Calculated results with some random noise added

| formula | symmetry | case | method | remark | result |
|---|---|---|---|---|---|
| β-gallium oxide | #12 | S$_{O}$-Zn$_{Ga}$ | approximate DFT-HSE06 | - | transition level (+1/-1) below E$_c$ 1.6 eV |
| bixbyite yttrium oxide | #206 | C$_{i}$ migration, q=-2 | approximate DFT-HSE06 | - | migration barrier along [0 1 0] 2 eV |
| zinc blende ZnSe | - | V$_{Se}$-H$_{i}$ | approximate DFT-HSE06 | at or just beyond a band edge in HSE06 | transition level (+3/+1) below E$_c$ 2.29 eV |
| baddeleyite-type hafnium oxide | - | Ca$_{Hf}$-N$_{O}$ | approximate DFT-HSE06 | - | association energy (Ca$_{Hf}$ (q = -2) + N$_{O}$ (q = +4) ⇌ (Ca$_{Hf}$–N$_{O}$) (q = +2), energy cost of separating the pair) 2.52 eV |
| zinc blende SiGe | - | V$_{Si}$-V$_{Si}$, an ordered alloy | approximate DFT-HSE06 | v_Si–v_Si(0) can rearrange into a lower defect; v_Si–v_Si can rearrange into a lower defect | association energy (neutral pair from neutral constituents, energy cost of separating the pair) 0.84 eV |
| zinc blende gallium antimonide | #216 | Br$_{i}$ migration, q=-1 | approximate DFT-r2SCAN | In r2SCAN, at the highest saddle, a mostly filled level lies 0.26 eV above the host's conduction edge, so with that method's gap the defect may not hold this charge there | migration energy (E$_m$) for three-dimensional transport 0.77 eV |
| zinc blende gallium arsenide | - | V$_{Ga}$-H$_{i}$ | approximate DFT-HSE06 | v_Ga–H_i can rearrange into a lower defect; v_Ga can rearrange into a lower defect | association energy (neutral pair from neutral constituents, energy cost of separating the pair) 3.49 eV |
| Pt | Fm-3m | N migration by the interstitial mechanism, fcc | approximate DFT-r2SCAN | - | migration energy (E$_m$) for three-dimensional transport 2.28 eV |
| zircon-type hafnium silicate | - | Ti$_{Hf}$-H$_{i}$ | approximate DFT-HSE06 | - | association energy (Ti$_{Hf}$ (q = 0) + H$_{i}$ (q = +1) ⇌ (Ti$_{Hf}$–H$_{i}$) (q = +1), energy cost of separating the pair) 0.22 eV |
| monoclinic zirconia | #14 | Ga$_{Zr}$-Si$_{Zr}$ | approximate DFT-HSE06 | the host may rearrange around Ga_Zr–Si_Zr(+2); the host may rearrange around Ga_Zr(+1) | association energy (Ga$_{Zr}$ (q = +1) + Si$_{Zr}$ (q = +1) ⇌ (Ga$_{Zr}$–Si$_{Zr}$) (q = +2), energy cost of separating the pair) 1.05 eV |
| β-silicon nitride | #176 | Al$_{Si}$-Hf$_{Si}$ | approximate DFT-HSE06 | some electrons of Al_Si–Hf_Si(-2) may be the host's own; some electrons of Al_Si–Hf_Si(-3) may be the host's own | triple acceptor level (-2/-3) above E$_v$ 5.63 eV |
| zinc blende cadmium telluride | #216 | Pd$_{i}$ migration, q=0 | approximate DFT-r2SCAN | - | migration energy (E$_m$) for three-dimensional transport 0.73 eV |
| zinc blende gallium phosphide | #216 | C$_{i}$ migration, q=+2 | approximate DFT-r2SCAN | - | migration energy (E$_m$) for three-dimensional transport 1.11 eV |
| monoclinic HZO | #7 | Al$_{Hf}$-Ta$_{Hf}$, an ordered alloy | approximate DFT-HSE06 | - | acceptor level (0/-1) below E$_c$ 0.59 eV |
| α-Al2O3 | R-3c | Mg on Al's site next to a vacancy of Al | approximate DFT-HSE06 | Mg_Al–v_Al can rearrange into a lower defect | double acceptor level (-1/-2) above E$_v$ 1.13 eV |
| low quartz (silica) | - | As$_{Si}$-Sn$_{Si}$ | approximate DFT-HSE06 | the host may rearrange around As_Si–Sn_Si(-1) | transition level (+1/-1) above E$_v$ 4.28 eV |
| rock salt zirconium nitride | #225 | vacancy-mediated zinc diffusion on the zirconium sublattice | approximate DFT-r2SCAN | The lowest form has the vacancy as far from the guest as the definition allows, so they may repel, and be kept together only by the definition | migration energy (E$_m$) for three-dimensional transport 3.45 eV |
| diamond cubic silicon | - | Sb$_{Si}$-V$_{Si}$ | approximate DFT-HSE06 | - | double acceptor level (-1/-2) above E$_v$ 0.91 eV |
| rutile titanium dioxide | #136 | point defect Nb$_{Ti}$ | approximate DFT-HSE06 | sensitive to the host's soft mode | donor level (+1/0) above E$_v$ 3.05 eV |
| rutile SnO2 | P42/mnm | Al on Sn's site next to Al on Sn's site | approximate DFT-HSE06 | - | association energy (Al$_{Sn}$ (q = -1) + Al$_{Sn}$ (q = 0) ⇌ (Al$_{Sn}$–Al$_{Sn}$) (q = -1), energy cost of separating the pair) 0.74 eV |
| alpha-germanium | - | Si$_{Ge}$-Li$_{i}$ | approximate DFT-HSE06 | - | association energy (Fermi energy at mid-gap, energy cost of separating the pair) -0.4 eV |
| rock salt magnesium oxide | #225 | vacancy-mediated chlorine diffusion on the oxygen sublattice, q=+1 | approximate DFT-HSE06 | At the highest saddle the closed shell isn't the lowest electronic state | migration energy (E$_m$) for three-dimensional transport 4.6 eV |
| 4H-silicon carbide | - | V$_{C}$-H$_{i}$ | approximate DFT-HSE06 | - | association energy (Fermi energy at the valence band edge, energy cost of separating the pair) 0.74 eV |
| C | Fd-3m | H migration by the interstitial mechanism, diamond-cubic, charge -1 | approximate DFT-HSE06 | - | migration energy (E$_m$) for three-dimensional transport 2.25 eV |